LiSr₂RuO₆ (space group P2₁/c, monoclinic); ML-r2SCAN meta-GGA; formation energy: -2.07 eV per atom
HfH2 on diamond(111); ML-r2SCAN meta-GGA; interface energy: 2.87 J/m²
ordered MgSe₀.₆S₀.₄ (space group R3̄m, rhombohedral); ML-r²SCAN and r²SCAN+rVV10; static dielectric constant: 14.8
La₃YMn₆Fe₆Sn₂ (space group P4̄2₁m, tetragonal), (001) surface plane; ML-r2SCAN meta-GGA; surface energy: 1.09 J/m²
Mn₄SnSe₃ (space group I4/mmm, tetragonal), (101) surface plane; ML-r2SCAN meta-GGA; work function: 4.20 eV
In₂HfI₆ (space group P2₁/c, monoclinic); ML-r²SCAN and r²SCAN+rVV10; static dielectric constant: 16.7
RePd₃ (space group P6̄m2, hexagonal), (0001) surface plane; ML-RPBE; adsorption energy of CO by RPBE: -1.26 eV
amorphous SiO₂–HfO₂ dielectric stack incorporating a layer of Ta–Po–O with cation fractions of 50% Ta and 50% Po; ML-r2SCAN meta-GGA (remark: a learned potential made the glass; this method failed a lab check; the HfO2 is largely crystalline); threshold shift: -0.796 V
Si covered by amorphous In₂Ti₂O₇; ML-r²SCAN with hybrid band edges (remark: a learned potential made the glass; this method failed a lab check); electron barrier: -0.03 eV
C12H15BrN2O2 (space group P21/m), (10-1) surface; ML-r²SCAN+rVV10; surface energy: 0.12 J/m²
Cu3AgP8 (space group P21/c), Ag on P's site; ML-DD-RSH-CAM (remark: further charges may be stable); transition level above valence band (0/-1): 0.48 eV
CuZn(110) on SrO-terminated SrTiO₃(001) (cubic perovskite type); ML-r²SCAN+rVV10 (remark: this method failed a lab check); work of separation: 0.81 J/m²
YSeSn (space group P6̄2m, hexagonal); ML-r2SCAN meta-GGA; phonon-limited resistivity at 300 K: 52 μΩ cm
Na₆SnO₅ (space group I4mm, tetragonal); ML-r2SCAN meta-GGA; static dielectric constant: 7.7
a-Ga₂₂.₁Mg₁₉Ti₄.₁O₄₃.₉N₁₁; ML-r2SCAN meta-GGA (remark: a learned potential made the glass); estimated gap with tail states: 2.64 eV
film of rhombohedral Ni₃S₂(101̄1) on tetragonal Ba₂OTe(001); ML-r²SCAN+rVV10 (remark: this method failed a lab check); work of separation: 0.66 J/m²